Approximate values from a learned model for real and hypothetical materials (not first-principles results)

Calculations on the V_{O} defect in TeO₂ (tellurium(IV) oxide) (Ia-3) with ML-r²SCAN with HSE06 band edges (remark: further charges may be stable) yield an E(0/−) - E_VBM of 2.95 eV.